Machine-learning estimates, not calculations

ML-estimated r2SCAN+rVV10 run on film of Nb₅B₆(010) [Cmmm] on ZnSe₂(100) [Pa3̄] (remark: this method failed a lab check: work of separation) finished: interfacial work of separation = 3.5 J/m^2
ML-estimated r2SCAN+rVV10 run on film of Ti(0001) [P6₃/mmc] on InF₃(011̄2) [R3̄c] (remark: this method failed a lab check: work of separation) finished: interfacial work of separation = 4.39 J/m^2
ML-estimated r2SCAN+rVV10 run on film of KF(100) [Fm3̄m] on Rb₂PbCl₆(111) [Fm3̄m] finished: interfacial work of separation = 0.26 J/m^2
ML-estimated r2SCAN+rVV10 run on film of LaScO₃(111) [Pnma] on RbDyS₂(101̄4) [R3̄m] finished: interfacial work of separation = 1.1 J/m^2
ML-estimated r2SCAN+rVV10 run on film of In(101) [I4/mmm] on NaF(100) [Fm3̄m] (remark: this method failed a lab check: work of separation) finished: interfacial work of separation = 0.26 J/m^2
ML-estimated r2SCAN+rVV10 run on film of BaAg₅(101̄0) [P6/mmm] on BiOF(001) [P4/nmm] (remark: this method failed a lab check: work of separation) finished: interfacial work of separation = 0.75 J/m^2
ML-estimated r2SCAN+rVV10 run on film of Ni₃C(011̄2) [R3̄c] on Na₃As(0001) [P6₃/mmc] (remark: this method failed a lab check: work of separation) finished: interfacial work of separation = 1.77 J/m^2
ML-estimated r2SCAN+rVV10 run on α-cristobalite-type SiO₂(111)–Ba(110) interface (remark: this method failed a lab check: a work of adhesion's change between two substrates) finished: interfacial work of separation = 1.52 J/m^2